Estimates for ideal, clean interfaces

According to ML-predicted r2SCAN+rVV10, P-421m BaS3(100) on Fddd RuAl2(001) has a W_sep of 1.56 J m-2.